Surrogate-model predictions

AlB2-type YSi2(11-20) on top of Ta5Ge3(110) / ML-r2SCAN+rVV10 / work of separation 3.08 J/m²
VP(10-10) on top of Ca3PN(110) / ML-r2SCAN+rVV10 (remark: this method failed a lab check: work of separation) / work of separation 0.93 J/m²
ScPt(110) on top of TiTe2(0001) / ML-r2SCAN+rVV10 / work of separation 1.41 J/m²
TiRe(110) on top of cubic ZrO2(111) / ML-r2SCAN+rVV10 (remark: this method failed a lab check: work of separation) / work of separation 2.22 J/m²
Ru7B3(11-20) on top of Te3SeO8(001) / ML-r2SCAN+rVV10 (remark: this method failed a lab check: work of separation) / work of separation 1.56 J/m²
Th(100) on top of Ac(100) / ML-r2SCAN+rVV10 / work of separation 1.63 J/m²
Ti2AlC(0001) on top of AlInP2(100) [zincblende (110)] / ML-r2SCAN+rVV10 (remark: this method failed a lab check: work of separation) / work of separation 3.02 J/m²
Pnma SrHfO3(010) on I-42d ZnGeAs2(100) / ML-r2SCAN+rVV10 / work of separation 1.24 J/m²
YAg(100) on top of TiS3(001) / ML-r2SCAN+rVV10 (remark: this method failed a lab check: work of separation) / work of separation 3.9 J/m²
HfSi(001) on top of HfIr3(100) / ML-r2SCAN+rVV10 / work of separation 5.55 J/m²
Pm-3m SrMg(110) on R32 Ni3Se2(10-11) / ML-r2SCAN+rVV10 / work of separation 1.7 J/m²
Fe2B(101) on top of ThTe(110) / ML-r2SCAN+rVV10 / work of separation 2.79 J/m²
CoPt(100) on top of Pd4Se(100) / ML-r2SCAN+rVV10 / work of separation 3.61 J/m²
Bi4Te3(10-14) on top of TlI(010) / ML-r2SCAN+rVV10 / work of separation 0.3 J/m²
Immm V3B4(110) on Fm-3m HoTe(100) / ML-r2SCAN+rVV10 / work of separation 2.09 J/m²
La(001)/fluorite-structured CoSi2(110) / ML-r2SCAN+rVV10 (remark: this method has passed no lab check, and failed one on pairs that react) / work of separation 3.06 J/m²
P21/m HfS3(001) on F-43m HoNiSb(110) / ML-r2SCAN+rVV10 / work of separation 1.18 J/m²
Nb4N5(100) on top of Cr3Si(100) / ML-r2SCAN+rVV10 / work of separation 3.2 J/m²
Mg2Sn(111) on top of BaCu2Se2(101) / ML-r2SCAN+rVV10 / work of separation 0.83 J/m²
Ac(110) on top of Al(100) / ML-r2SCAN+rVV10 / work of separation 1.66 J/m²
P6/mmm TiB2(0001) on I4/mmm WSi2(110) / ML-r2SCAN+rVV10 / work of separation 5.31 J/m²
Pd3Sn(111) on top of ScAl3(110) / ML-r2SCAN+rVV10 / work of separation 2.99 J/m²
VNi3(112) on top of Zr(10-10) / ML-r2SCAN+rVV10 / work of separation 4.5 J/m²
AlSb(100) on top of PtGeSe(010) / ML-r2SCAN+rVV10 / work of separation 1.25 J/m²
NiS(10-11) on top of CaPdF6(11-20) / ML-r2SCAN+rVV10 (remark: this method failed a lab check: work of separation) / work of separation 0.86 J/m²
ZrIr3(111) on top of TeO3(0001) / ML-r2SCAN+rVV10 (remark: this method failed a lab check: work of separation) / work of separation 4.51 J/m²
NaInSe2(01-12) on top of hexagonal CdS(11-20) / ML-r2SCAN+rVV10 / work of separation 0.44 J/m²
CaF2(111) on top of GdNbO4(22-1) / ML-r2SCAN+rVV10 / work of separation 1.23 J/m²
Re(0001)/FeSi-structured RhSi(110) / ML-r2SCAN+rVV10 (remark: this method has passed no lab check, and failed one on pairs that react) / work of separation 3.81 J/m²
CuAl(001) on top of Hf(10-11) / ML-r2SCAN+rVV10 / work of separation 3.55 J/m²
P63/mcm Zr5Si3(0001) on Pm-3m TbZn(111) / ML-r2SCAN+rVV10 / work of separation 2.9 J/m²
Fm-3m ZrN(100) on Fd-3m Ge(110) / ML-r2SCAN+rVV10 (remark: this method failed a lab check: work of separation) / work of separation 1.9 J/m²